| compound | symmetry | system | functional | remark | E_vac − E_VBM [eV] |
|---|---|---|---|---|---|
| hulsite (Fe3O2(BO3)) | - | (001) face, from the bulk band edges | ML-HSE06 | - | 5.37 |
| CuLu2O4 | No. 62 | (100) face, from the bulk band edges | ML-HSE06 | - | 6.69 |
| ReMn2O4 | No. 227 | (100) face, from the bulk band edges | ML-r2SCAN+U | - | 4.23 |
| Ba4Sc4AlBiTe13 | No. 1 | (-132) face, from the bulk band edges | ML-r2SCAN+rVV10 | - | 5.05 |
| KNd2CuTe4 | No. 63 | (100) face, from the bulk band edges | ML-r2SCAN | 4f levels left out | 4.63 |
| K2WS4 | No. 62 | (201) face, from the bulk band edges | ML-HSE06 | - | 5.84 |
| WTeSe | P-3m1 | (0001) surface, from the bulk band edges | ML-r2SCAN | - | 4.87 |
| FeF3 | Pm-3m | (110) surface, from the bulk band edges | ML-r2SCAN | - | 10.85 |